# Learned estimates of DFT results for known or invented materials

ML-r2SCAN+rVV10 gives amorphous S95Al5 oxide (remark: a learned potential made the glass) an elastic modulus of 40.8 GPa.
ML-r2SCAN+rVV10 gives amorphous aluminum silicon yttrium oxynitride (Al$_{0.44}$Si$_{0.32}$Y$_{0.24}$O$_{1.291}$N$_{0.246}$) (remark: a learned potential made the glass) an elastic modulus of 124 GPa.
ML-r²SCAN predicts that a-N$_{0.8}$Ta$_{0.15}$Si$_{0.05}$ (remark: a learned potential made the glass; the modulus is about 15% above a fully relaxed glass's) has an elastic modulus of 79 GPa.
ML-r2SCAN+rVV10 predicts that a-Se$_{0.31}$Sb$_{0.26}$Te$_{0.25}$Ge$_{0.18}$ (remark: a learned potential made the glass) has an elastic modulus of 21.5 GPa.
ML-r2SCAN+rVV10 gives a-Se$_{0.4}$Te$_{0.27}$Ge$_{0.24}$P$_{0.09}$ (remark: a learned potential made the glass) an elastic modulus of 18.0 GPa.
ML-r2SCAN+rVV10 predicts that a-Ge$_{0.53}$Te$_{0.24}$As$_{0.23}$ (remark: a learned potential made the glass) has an elastic modulus of 42.4 GPa.
ML-r2SCAN+rVV10 gives a-P$_{0.54}$La$_{0.38}$Hf$_{0.08}$O$_{2.08}$ (remark: a learned potential made the glass) an elastic modulus of 62 GPa.
ML-r2SCAN+rVV10 predicts that non-crystalline Si0.6Ta0.4Ox (remark: a learned potential made the glass) has an elastic modulus of 71 GPa.